These calculated values have been blurred a little, so none is exact.

The approximate r2SCAN+rVV10 with HSE06 band edges prediction for the conduction offset (film less substrate) of Pbam Ca2SnO4(111) on I-42d CuInS2(101) is about 0.8 eV.
The value we adopt for the approximate r2SCAN+rVV10 with HSE06 band edges valence offset (film less substrate) of a hexagonal InGaO3(11-20)/tetragonal AlGaAs2(100) [zincblende (110)] junction is -2.88 eV.
For Zr on Sc's site next to a vacancy of O in cubic Sc2O3 (Ia-3), the lowest energy found relative to the nearest pair (charge +3, 3.68 Å apart) expected from approximate DFT (r2SCAN) is -0.4 eV.
The value we adopt for the approximate r2SCAN+rVV10 with HSE06 band edges hole barrier from the lower sheet into the upper of a WTeSe/BiTeI van der Waals heterostructure (remark: this method failed a lab check: barrier for holes) is -0.98 eV.
Modelling the Ca_Hf–W_Hf complex in monoclinic HfO2 with approximate DFT (r2SCAN), one finds that the transition level above valence band (0/-1) is 2.37 eV.
In approximate r2SCAN+rVV10 with HSE06 band edges, the hole barrier from the lower sheet into the upper associated with a MoSeS/PtSe2 van der Waals heterostructure (remark: this method failed a lab check: barrier for holes) is about -0.04 eV.
For reference, the approximate hybrid DFT (HSE06) energy relative to the main interface site (in place of Ga, in the third atomic layer of GaAs) for Be_Al or Be_Ga at the Al0.25Ga0.75As/GaAs(001) interface (sheet concentration of 1.56×10¹⁴ atoms/cm²) is about -0.02 eV.
In this work, the top of the highest hop in which the guest moves for Cl migration by the vacancy mechanism in ZrO2 (P21/c, monoclinic, on O's site, paired with a vacancy of O, charge +3) at the approximate DFT (r2SCAN) level is about 1.66 eV.
The work of separation obtained with approximate r2SCAN+rVV10 for C2/c SrGeO3(10-1) on P4/nmm LiOH(001) is 0.2 J/m².
For monolayer MoSe2 on NbC(100), approximate r2SCAN+rVV10 gives the unrelaxed work of separation as 0.39 J/m².
Checked the approximate hybrid DFT (HSE06) top of the highest hop in which the guest moves for Vac_Cd-mediated Ca_Cd diffusion in CdTe (charge state -2) and got 0.62 eV.
For a system consisting of phosphorus occupying Ge or Si lattice sites at the interface of germanium on (001)-oriented silicon (sheet concentration of 1.69×10¹⁴ atoms/cm²), the approximate DFT (r2SCAN) segregation energy (from the interior of Ge) is -0.29 eV.
Modelling the interface of GaSb with InxAl1−xSb (x = 0.1875) on a (001) In0.1875Al0.8125Sb substrate with approximate HSE06 + spin-orbit coupling, one finds that the hole barrier from the first layer into the second is about 0.29 eV.
For Ge/AlAs0.9375P0.0625 on Ge(110) (remark: this method failed a lab check: barrier for electrons), the electron barrier from the first layer into the second at the approximate HSE06 + spin-orbit coupling level of theory is about 0.18 eV.
At the approximate hybrid DFT (HSE06) level, the transition level above valence band (-1/-2) for the Ge_Si–Vac_C complex in 4H-SiC (No. 186) is 2.69 eV.
The short answer is that the approximate DFT (r2SCAN) upper bound on the migration barrier (within the (0 1 0) plane) for H diffusing interstitially in polar orthorhombic HfO2 (charge state +1) is 0.72 eV.
For a ZrNBr/phosphorene van der Waals heterostructure (remark: this method failed a lab check: barrier for holes), approximate r2SCAN+rVV10 with HSE06 band edges gives the hole barrier from the lower sheet into the upper as about 1.56 eV.
